Calculated results with some random noise added

Compound  Space group  System  Method  Remark  Result
HfZrO4  Pc  C on O's site next to F on O's site, an ordered alloy  approximate HSE06 hybrid DFT  -  binding energy E_b for (C_O–F_O)′ from C_O′′ + F_O^{•} (energy cost of separating the pair) 0.66 eV
germanium  -  H–H defect pair (H_i–H_i)  approximate HSE06 hybrid DFT  -  binding energy E_b for Fermi level in the middle of the gap (energy cost of separating the pair) 2.15 eV
4H-silicon carbide  P6_3mc, No. 186  F–B defect pair (F_C–B_C)  approximate HSE06 hybrid DFT  -  binding energy E_b for (B_C–F_C)^{×} from B_C′ + F_C^{•} (energy cost of separating the pair) 1.05 eV
C  Fd-3m  Mg on C's site next to interstitial C  approximate HSE06 hybrid DFT  Mg_C–C_i(+2) has rearranged away from the named sites  binding energy E_b for Fermi level at the valence band maximum (energy cost of separating the pair) 7.95 eV
monoclinic zirconia  P2_1/c, No. 14  Sr–La defect pair (Sr_Zr–La_Zr)  approximate HSE06 hybrid DFT  the host may rearrange around La_Zr–Sr_Zr(-1); the host may rearrange around Sr_Zr(0)  binding energy E_b for (La_Zr–Sr_Zr)′ from La_Zr′ + Sr_Zr^{×} (energy cost of separating the pair) 0.93 eV
ferroelectric orthorhombic hafnium oxide  -  Y–Mg defect pair (Y_Hf–Mg_Hf)  approximate HSE06 hybrid DFT  the host may rearrange around Mg_Hf(0)  binding energy E_b for (Mg_Hf–Y_Hf)′ from Mg_Hf^{×} + Y_Hf′ (energy cost of separating the pair) 1.02 eV
β-Ga2O3  C2/m  Al on Ga's site next to C on O's site  approximate HSE06 hybrid DFT  Al_Ga–C_O(+2) has rearranged away from the named sites; the host may rearrange around Al_Ga–C_O(+2); the host may rearrange around C_O(+2)  binding energy E_b for (Al_Ga–C_O)^{••} from Al_Ga^{×} + C_O^{••} (energy cost of separating the pair) -0.01 eV
gallium arsenide  -  vacancy–Si defect pair (V_As–Si_As)  approximate HSE06 hybrid DFT  v_As can rearrange into a lower defect  binding energy E_b for neutral pair from neutral constituents (energy cost of separating the pair) 1.16 eV
cubic scandium oxide  Ia-3, No. 206  Si–Si defect pair (Si_Sc–Si_Sc)  approximate HSE06 hybrid DFT  -  binding energy E_b for (Si_Sc–Si_Sc)′′ from Si_Sc′ + Si_Sc′ (energy cost of separating the pair) 0.34 eV
HfSiO4  I41/amd  Si on Hf's site next to a vacancy of Hf  approximate HSE06 hybrid DFT  -  binding energy E_b for (Si_Hf–V_Hf)′′ from Si_Hf^{×} + V_Hf′′ (energy cost of separating the pair) 2.48 eV
α-Al2O3  R-3c  Cl on O's site next to Zr on Al's site  approximate HSE06 hybrid DFT  -  binding energy E_b for (Cl_O–Zr_Al)^{×} from Cl_O^{•} + Zr_Al′ (energy cost of separating the pair) 1.26 eV
gallium nitride  -  vacancy–Ge defect pair (V_N–Ge_Ga)  approximate HSE06 hybrid DFT  -  binding energy E_b for (Ge_Ga–V_N)^{×} from Ge_Ga^{•} + V_N′ (energy cost of separating the pair) 0.92 eV
rutile GeO2  P42/mnm  Al on Ge's site next to Al on Ge's site  approximate HSE06 hybrid DFT  -  binding energy E_b for Fermi level at the conduction band minimum (energy cost of separating the pair) -0.15 eV
magnesium oxide  -  Na–Na defect pair (Na_Mg–Na_Mg)  approximate HSE06 hybrid DFT  -  binding energy E_b for (Na_Mg–Na_Mg)′′ from Na_Mg′ + Na_Mg′ (energy cost of separating the pair) -0.46 eV
bixbyite In2O3  Ia-3  C on O's site next to a vacancy of O  approximate HSE06 hybrid DFT  C_O–v_O(+8) may not be converged; the host may rearrange around C_O–v_O(+8); C_O(+6) may not be converged  binding energy E_b for Fermi level at the host's own trapped hole's level (energy cost of separating the pair) -2.84 eV
cubic boron nitride  -  Mg–C defect pair (Mg_B–C_B)  approximate HSE06 hybrid DFT  -  binding energy E_b for (C_B–Mg_B)^{•} from C_B^{•} + Mg_B^{×} (energy cost of separating the pair) 0.24 eV
alpha-quartz silica  -  N–Ga defect pair (N_O–Ga_Si)  approximate HSE06 hybrid DFT  the host may rearrange around Ga_Si–N_O(+3); Ga_Si–N_O(+3) may not be converged  binding energy E_b for Fermi level at the valence band maximum (energy cost of separating the pair) 4.18 eV
zinc oxide  -  Ga–Al defect pair (Ga_Zn–Al_Zn)  approximate HSE06 hybrid DFT  -  binding energy E_b for (Al_Zn–Ga_Zn)^{••} from Al_Zn^{•} + Ga_Zn^{•} (energy cost of separating the pair) -0.83 eV
aluminum nitride  -  Ge–Be defect pair (Ge_Al–Be_Al)  approximate HSE06 hybrid DFT  -  binding energy E_b for (Be_Al–Ge_Al)^{•} from Be_Al^{×} + Ge_Al^{•} (energy cost of separating the pair) 0.42 eV
silicon  -  P–Bi defect pair (P_Si–Bi_Si)  approximate HSE06 hybrid DFT  -  binding energy E_b for (Bi_Si–P_Si)^{•} from Bi_Si^{×} + P_Si^{•} (energy cost of separating the pair) 0.22 eV
zinc-blende InP  F-43m  C on P's site next to a vacancy of In  approximate HSE06 hybrid DFT  C_P–v_In(0) can rearrange into a lower defect; C_P–v_In can rearrange into a lower defect; v_In(0) can rearrange into a lower defect; the host may rearrange around v_In(0); v_In can rearrange into a lower defect  binding energy E_b for neutral pair from neutral constituents (energy cost of separating the pair) 2.32 eV
anatase titanium dioxide  -  N–F defect pair (N_O–F_O)  approximate HSE06 hybrid DFT  -  binding energy E_b for Fermi level at the conduction band minimum (energy cost of separating the pair) 0.32 eV
wurtzite beryllium oxide  -  H–vacancy defect pair (H_i–V_O)  approximate HSE06 hybrid DFT  -  binding energy E_b for (V_O–H_i)′′′ from V_O′′ + H_i′ (energy cost of separating the pair) 0.18 eV
cubic yttrium oxide  -  O–Zr defect pair (O_i–Zr_Y)  approximate HSE06 hybrid DFT  -  binding energy E_b for Fermi level at the conduction band minimum (energy cost of separating the pair) -0.46 eV
monoclinic IGZO  P2/m, No. 10  N–N defect pair (N_O–N_O), modeled as an ordered alloy  approximate HSE06 hybrid DFT  -  binding energy E_b for (N_O–N_O)′′ from N_O′ + N_O′ (energy cost of separating the pair) -0.53 eV
CuAu-type In0.5Ga0.5As  -  Sn–S defect pair (Sn_In–S_As), modeled as an ordered alloy  approximate HSE06 hybrid DFT  -  binding energy E_b for neutral pair from neutral constituents (energy cost of separating the pair) -0.94 eV
gallium phosphide  -  phosphorus–gallium divacancy (V_P–V_Ga)  approximate HSE06 hybrid DFT  v_Ga can rearrange into a lower defect; v_P can rearrange into a lower defect  binding energy E_b for (V_Ga–V_P)^{•} from V_Ga^{×} + V_P^{•} (energy cost of separating the pair) 2.47 eV